Estimates, from a fitted model

Columns: ML-estimated volume per atom [Å³]; ML-estimated thermal conductivity [W/(m K)]; ML-estimated temperature of fusion [K]
F9Ho2Rb3: 18.31 1.71 1200
C5F9IN5OV5: 14.60 2.36 840
Cl6Cs3Gd (P21/c): 37.3 0.75 1000
KTa2PO8 (C2/m): 14.36 2.66 1700
HgAl2Ag2: 18.08 54 890
C0.96O0.04: 8.62 121 1800
Tb2Ni2.94Co0.06Si5: 15.16 18.0 1600
BaNaO9Ta3: 13.45 1.77 1900
H6NSe7Si5V3: 18.63 2.36 840
Fe2O6Se: 11.48 7.5 1200
PH9PdC3Cl2: 12.25 2.10 360
Ca2BeP2: 20.6 3.42 1700
Ag3Al4CsHo2S11: 22.8 0.64 1400
KCl0.34Br0.66: 34.1 2.93 970
Zn2Ga2O5: 11.08 12.1 1900
Li4NiO3: 8.83 8.2 1700
CoBiB3O3: 13.27 7.1 1200
F7Fe2K3: 15.00 2.08 1100
As2CeH2O6: 13.51 2.15 940
S3Tb: 20.9 3.15 1400
Cs0.3Na0.7Lu7Se11: 26.9 1.47 1900
Sr0.94Fe3.2Os0.8Sb12.08: 23.0 1.58 1200
AlGe2Y2 (P4/mbm): 21.0 14.5 1700
Br10Ni15O34Ru12: 14.20 5.5 1400
Cs11In6Ni9: 40.6 4.11 660
MnZnBr5N3O2: 25.5 1.14 500
AgCs2Sb: 41.0 0.63 840
C2Ge13Li: 19.75 5.2 930
Ag2Mo4O15P2: 12.44 2.46 1200
CrO3W: 10.22 10.0 2100
Ba2Cl7Lu: 28.2 0.83 1200
AsGaNb2Se5: 22.3 1.86 1400